Calculated results with some random noise added

Calculations on O-site N next to an interstitial H atom in ferroelectric orthorhombic HfO2 with approximate DFT-HSE06 (remark: the host may rearrange around N_O–H_i(+6); N_O–H_i(+6) may not be converged; the host may rearrange around N_O(+7); N_O(+7) may not be converged) yield a binding energy (positive if they attract) (Fermi level at the host's own trapped hole's level) of -0.92 eV.